Surrogate-model predictions

V(110) on LaInO3(001) (orthorhombic perovskite structure); ML-predicted r²SCAN+rVV10 (remark: this method failed a lab check: a work of adhesion's change between two substrates); W_sep: 3.95 J/m2